Learned estimates of DFT results for materials that may not exist

- BiTeS in Cmcm: ML-r2SCAN+rVV10 bulk modulus 39.9 GPa
- Y5Si2In4 in No. 55: ML-DFT (r2SCAN) bulk modulus 69 GPa
- HfGa8C7 in No. 160: ML-DFT (r2SCAN) bulk modulus 163 GPa
- (SF3)(BiF4) in No. 197: ML-r2SCAN+rVV10 bulk modulus 21.1 GPa
- Sc2SnN3 in No. 129: ML-DFT (r2SCAN) bulk modulus 165 GPa
- C7H8AgN3O4 in R3m: ML-r2SCAN+rVV10 bulk modulus 26.1 GPa
- Cr4Fe7Au14N15 in No. 47: ML-DFT-PBEsol bulk modulus 202 GPa
- Hg2Ni2O7 in Fd-3m: ML-DFT (r2SCAN) bulk modulus 186 GPa
- Sc3Ni8Nb in R3m: ML-DFT (r2SCAN) bulk modulus 171 GPa
- CdTi3Ni4 in No. 166: ML-DFT (r2SCAN) bulk modulus 155 GPa
- TlZnVO4 in No. 4: ML-DFT (r2SCAN) bulk modulus 37.4 GPa
- La3RhAu2 in No. 12: ML-DFT (r2SCAN) bulk modulus 60 GPa